ML estimates (not first-principles results).

With ML-r2SCAN, we obtain for orthorhombic Y$_8$Co$_3$Ni in No. 21 a G of 16.4 GPa. With ML-r2SCAN, we obtain for TiW3Mn2B4 in Amm2 a G of 204 GPa.